Output of a DFT surrogate for materials that may not exist (not simulated directly)

Task: estimate the ML-DFT (r2SCAN) result for intermetallic Co₃PdZn₄ (Pmmm).
Answer: plasma frequency ωp 4.36 eV

Q: What does ML-DFT (r2SCAN) give for a dilute Al dopant in Pt?
A: The dissolution energy from the elemental solute is -2.96 eV.

Task: estimate the ML-DFT (r2SCAN) result for cadmium mercury zinc sulfide (CdHgZn₂S₄) (I4̄).
Answer: ε∞ (r2SCAN) 6.18

Task: estimate the ML-r2SCAN, quasi-harmonic to first order result for Er3Ag3Sb4 (I-43d).
Answer: average linear CTE at 300 K (r2SCAN) 15.8 ppm/°C

Task: estimate the ML-HSEsol result for CaZrMoO6 (P312).
Answer: estimated electronic band gap 3.94 eV

Task: estimate the ML-r2SCAN+U result for the (001) facet of lanthanum iron vanadium oxide (La₂FeVO₆) (P2₁/c).
Answer: E_vac − E_VBM 3.28 eV

Task: estimate the ML-r2SCAN+rVV10 result for La₄Ge₂Te (I4̄2d).
Answer: K0 55 GPa

Q: What does ML-DFT (r2SCAN) give for intermetallic Fe₇Al₃(510) (C2/m)?
A: The r2SCAN Ead(HCOO) is -2.23 eV.

Task: estimate the ML-DFT (r2SCAN) result for cesium gallium nickel sulfide (CsGa₂NiS₄) (Ama2).
Answer: K0 28.9 GPa

Q: What does ML-DFT (r2SCAN) give for Mg in Ag at 600 K?
A: The ΔG_seg at grain boundaries is -0.14 eV.

Task: estimate the ML-r2SCAN+rVV10 with HSE06 band edges result for Sn(100)/Zr-terminated SrZrO₃(101).
Answer: n-type barrier height 1.78 eV

Task: estimate the ML model of a dielectric-dependent hybrid with spin–orbit coupling result for the β-Ga₁.₂₅Al₀.₇₅O₃/β-Ga₀.₅Al₁.₅O₃ interface on a (010) β-Ga₂O₃ substrate (remark: this method failed a lab check).
Answer: valence band offset (β-Al₀.₇₅Ga₁.₂₅O₃ relative to β-Al₁.₅Ga₀.₅O₃) 0.15 eV

Q: What does an ML model of a learned potential give for melt-quenched amorphous Ge₂₈Te₃₂Se₄₀?
A: The density (d) is 4.58 g/cc.

Q: What does ML-DFT (r2SCAN) give for cobalt iron titanium telluride (CoFe₃Ti₄Te₄) (P4̄3m)?
A: The shear modulus is 73 GPa.

Q: What does ML-DFT (r2SCAN) give for a crystalline NbZn gate on a-ZrO₂, interfacial oxygen 7 nm⁻² (remark: a learned potential made the glass)?
A: The rigid work of separation is 3.08 J/m^2.

Q: What does ML-DFT (r2SCAN) give for SrDy₃Ge₈Bi₂Rh₆ (I4/mcm)?
A: The enthalpy of formation is -0.74 eV/atom.

Task: estimate the ML model of the study of adsorption in HSE06 (starting from r2SCAN+rVV10's structures) result for the (110) surface of Zr8C2O (C2/m).
Answer: E_ads(S) from HSE06 -3.82 eV

Q: What does ML-DFT (r2SCAN) give for lanthanum neodymium vanadium oxide (LaNd₂V₃O₁₂) (P3̄m1)?
A: The average electron effective mass is 3.1 m0.

Task: estimate the ML-DFT (r2SCAN) result for rubidium lanthanum neptunium sulfide (Rb₂LaNpS₄) (P2/m) (remark: without LO-TO splitting).
Answer: highest optical phonon frequency at Γ 265 cm-1

Q: What does ML-PBEsol+U give for Mg₂Mn₄Ge₃O₁₂ (R3m) (remark: without LO-TO splitting)?
A: The highest optical phonon frequency at Γ is 750 cm-1.

Q: What does ML-DFT (r2SCAN) give for a crystalline Hf₃LaC₄ gate on a-Al₂O₃ (remark: a learned potential made the glass)?
A: The rigid work of separation is 3.28 J/m^2.

Task: estimate the ML-r2SCAN+rVV10 with HSE06 band edges result for monolayer GeS on As(0001) (remark: this method failed a lab check).
Answer: n-type barrier height 1.28 eV

Task: estimate the ML-r2SCAN+U and HSE06 result for holmium nickel gallium oxide (Ho₂NiGa₄O₁₀) (P2₁/c).
Answer: static dielectric constant 12.0

Task: estimate the ML-HSE06, on the structure from r2SCAN result for P₄O₃S₆ (P2₁/m).
Answer: optical dielectric constant 3.52

Q: What does ML-DFT (r2SCAN) give for a neutral Hf vacancy in Hf3AgC2 (P63/mmc) (Hf-rich)?
A: The energy of formation is 4.18 eV.

Q: What does ML-DFT (r2SCAN) give for the (112) surface of GaPd2Ag (I4/mmm)?
A: The E_surf is 1.14 J/m^2.

Task: estimate the ML-DFT (r2SCAN) result for Hf₂(CN₂)N₂(101̄1) (P3̄m1).
Answer: E_surf 1.13 J/m^2

Task: estimate the ML-DFT (r2SCAN) result for SrSnTeO₆ (P312).
Answer: effective mass of a hole (m*h) 7.1 m0

Q: What does ML-DFT (r2SCAN) give for intermetallic Y₂Sc₄Al₄Ir₃ (P3̄m1)?
A: The K0 is 106 GPa.

Q: What does ML-r2SCAN, quasi-harmonic to first order give for La12Nd6Mg25Si4C (Fm-3m)?
A: The average linear CTE at 300 K (r2SCAN) is 13.6 ppm/°C.

Task: estimate the ML-DFT (r2SCAN) result for dysprosium iridium germanide (DyIrGe₃) (I4mm).
Answer: plasma frequency ωp 3.89 eV

Task: estimate the ML-hybrid DFT (HSE06) result for an Al-for-Ga substitution in bismuth gallium oxide (Bi₃Ga₅O₁₂) (Ia3̄d) (remark: further charges may be stable).
Answer: transition level ε(0/+) measured from the VBM 0.38 eV